Machine-learning estimates, not calculations

crystal	space group	case	theory	remark	result
3C-SiC	F-43m	Al on Si's site next to Ge on Si's site	ML-HSE06 hybrid DFT	-	binding energy (EF at the CBM, positive if bound) -0.07 eV
ZnO	-	oxygen-site fluorine neighboring the vanadium interstitial	ML-predicted HSE06 hybrid DFT	-	binding energy (F_{O}⁺ + vanadiumᵢ²⁺ → (F_{O}-vanadiumᵢ)³⁺, positive if bound) -1.04 eV
ZnTe	F-43m	Ta on Zn's site next to a vacancy of Zn	ML-predicted HSE06 hybrid DFT	-	binding energy (Ta_{Zn}⁰ + V_{Zn}²⁻ → (Ta_{Zn}-V_{Zn})²⁻, positive if bound) 0.19 eV
rutile GeO₂	#136	interstitial strontium (Srᵢ) diffusion, +2 charge state	surrogate HSE06 hybrid DFT	-	migration barrier 0.81 eV
SrTiO3	I4/mcm	N migration by the interstitial mechanism, tetragonal, charge +1	ML-r2SCAN meta-GGA	-	migration barrier 1.11 eV
LiTaO3	R3c	Ge migration by the interstitial mechanism, rhombohedral, charge +4	estimated HSE06 hybrid DFT	-	migration barrier 2.38 eV
bixbyite Sc₂O₃	#206	interstitial antimony (Sbᵢ) diffusion, +3 charge state	ML-estimated r2SCAN meta-GGA	-	migration barrier 1.87 eV
AlN	-	Sn_{Al}–Naᵢ	surrogate HSE06 hybrid DFT	-	binding energy (EF at midgap, positive if bound) -0.5 eV
GaN	-	F_{N}–Niᵢ	estimated HSE06 hybrid DFT	shallow levels aren't counted	(2+/0) transition level above the valence band 2.47 eV
cubic In₂O₃	-	Si_{In}–Liᵢ	ML-HSE06 hybrid DFT	-	binding energy (Fermi level at the host's own trapped hole's level, positive if bound) 0.1 eV
monoclinic ZrO2	P21/c	interstitial Fe next to interstitial Ni	estimated HSE06 hybrid DFT	-	binding energy (Feᵢ²⁺ + Niᵢ⁺ → (Feᵢ-Niᵢ)³⁺, positive if bound) -0.14 eV
ZnSe	-	Sb_{Zn}–Kᵢ	ML-predicted HSE06 hybrid DFT	-	binding energy (Sb_{Zn}⁻ + Kᵢ⁺ → (Sb_{Zn}-Kᵢ)⁰, positive if bound) 0.67 eV
diamond cubic Si	Fd-3m	Be on Si's site next to Pd on Si's site	ML-HSE06 hybrid DFT	shallow levels aren't counted	(0/-) acceptor level above the valence band 0.77 eV
beta-Ga₂O₃	#12	C_{O}–Sr_{Ga}	ML-HSE06 hybrid DFT	shallow levels aren't counted	(+/0) donor level below the conduction band 1.24 eV
GaSb	-	Li_{Ga}–Mn_{Ga}	estimated HSE06 hybrid DFT	-	binding energy (Li_{Ga}²⁻ + Mn_{Ga}⁰ → (Li_{Ga}-Mn_{Ga})²⁻, positive if bound) 0 eV
monoclinic InGaZnO₄	#10	Nb_{Ga}–W_{In}, ordered mixed crystal	ML-estimated HSE06 hybrid DFT	shallow levels aren't counted	(4+/3+) transition level below the conduction band 0.92 eV